Crystal	Symmetry	Theory	Result
triclinic La3O13SrY3	P1, triclinic	ML-r2SCAN	electronic permittivity 3.93
GaCrO3	C2/m	ML-HSE06	electronic permittivity 4.07
triclinic InO3Sb	P-1, triclinic	ML-r2SCAN	electronic permittivity by r2SCAN 4.67
rhombohedral C2MgO6Sr	R-3c, rhombohedral	ML-HSE06	electronic permittivity 2.52
ScCrNbO6	Fddd	ML-HSE06	electronic permittivity 5.74
orthorhombic MoSTe	Fdd2, orthorhombic	ML-HSE06, on the structure from r2SCAN+rVV10	electronic permittivity in HSE06 13.8
hexagonal Ba3FeO9PV	P63/mmc, hexagonal	ML-r2SCAN+U and HSE06	electronic permittivity 4.04
rhombohedral NbO12ThV3	R3c, rhombohedral	ML-HSE06	electronic permittivity 3.64